Machine-learning estimates, not calculations

When Pmmm KAuO2(010) on I-42d AgGaSe2(101) is calculated with surrogate r2SCAN+rVV10, the work of separation is 0.3 J/m².
When P21/c As2S3(010) on R3m CsGeI3(11-20) is calculated with surrogate r2SCAN+rVV10, the work of separation is 0.2 J/m².
When Pd(111) [Fm-3m] covered by ErMg(100) [Pm-3m] is calculated with surrogate r2SCAN+rVV10, the work of separation is 4.5 J/m².
We ran surrogate r2SCAN+rVV10 on Nb4AlC3(0001) [P63/mmc] covered by TiRu(110) [Pm-3m] and found that its work of separation is 4.9 J/m².
When P63/mmc Ho(10-11) on P63/mmc Mg(0001) is calculated with surrogate r2SCAN+rVV10, the work of separation is 1.8 J/m².
We ran surrogate r2SCAN+rVV10 on P4132 Mo3Al2C(100) on I41/a HfGeO4(001) (remark: this method failed a lab check: work of separation) and found that its work of separation is 2.1 J/m².
When Pmmn CuTe(001) on Pmmn Ag3Sn(100) is calculated with surrogate r2SCAN+rVV10, the work of separation is 0.6 J/m².
When In2Si2O7(110) [C2/m] covered by La(0001) [P63/mmc] is calculated with surrogate r2SCAN+rVV10 (remark: this method failed a lab check: work of separation), the work of separation is 2.8 J/m².
We ran surrogate r2SCAN+rVV10 on LaOS(201) [Cmce] covered by SrS2(112) [I4/mcm] and found that its work of separation is 0.8 J/m².
When Ag(001)/LiCl(001) is calculated with surrogate r2SCAN+rVV10 (remark: this method failed a lab check: a work of adhesion's change between two substrates), the work of separation is 0.4 J/m².
When SrIn2P2(0001) [P63/mmc] covered by Ta4N5(100) [I4/m] is calculated with surrogate r2SCAN+rVV10 (remark: this method failed a lab check: work of separation), the work of separation is 2.2 J/m².
When Co(0001)/CdF2(110) is calculated with surrogate r2SCAN+rVV10 (remark: this method failed a lab check: a work of adhesion's change between two substrates), the work of separation is 1.1 J/m².
We ran surrogate r2SCAN+rVV10 on ZrSi2(021) [Cmcm] covered by ErMg(110) [Pm-3m] and found that its work of separation is 2.8 J/m².
We ran surrogate r2SCAN+rVV10 on Ca3WO6(10-1) [P21/c] covered by YB6(110) [Pm-3m] (remark: this method failed a lab check: work of separation) and found that its work of separation is 2 J/m².
When Mg(0001) [P63/mmc] covered by CuAu3(100) [Pm-3m] is calculated with surrogate r2SCAN+rVV10, the work of separation is 2.7 J/m².
When ZnSnP2(110) [I-42d] covered by MnAl(001) [P4/mmm] is calculated with surrogate r2SCAN+rVV10 (remark: this method failed a lab check: work of separation), the work of separation is 2.3 J/m².
We ran surrogate r2SCAN+rVV10 on Ni2In3(0001) [P-3m1] covered by TiB2(10-11) [P6/mmm] and found that its work of separation is 1.9 J/m².
When HoMg(110) [Pm-3m] covered by HfSi2(010) [Cmcm] is calculated with surrogate r2SCAN+rVV10, the work of separation is 3 J/m².
We ran surrogate r2SCAN+rVV10 on ScPd3(111) [Pm-3m] covered by Pd5B2(100) [C2/c] and found that its work of separation is 3.3 J/m².
When VNi3(001) [I4/mmm] covered by Co2MnGa(100) [Fm-3m] is calculated with surrogate r2SCAN+rVV10, the work of separation is 5.3 J/m².
When SrTiO3(110) [Pm-3m] covered by ZnAl2O4(100) [Fd-3m] is calculated with surrogate r2SCAN+rVV10, the work of separation is 2.8 J/m².
When Fd-3m LiGa(100) on Ibam SiS2(010) is calculated with surrogate r2SCAN+rVV10 (remark: this method failed a lab check: work of separation), the work of separation is 0.3 J/m².
When V3Sb(100) [Pm-3n] covered by NbAs(103) [I41md] is calculated with surrogate r2SCAN+rVV10, the work of separation is 3 J/m².
We ran surrogate r2SCAN+rVV10 on AgScSe2(10-14) [P-3m1] covered by SrTiN2(001) [P4/nmm] and found that its work of separation is 1 J/m².